At the ML-DFT (r2SCAN) level, Mg2TiMn2Pd2W [P-6m2] shows a predicted Eg of 0.0 eV.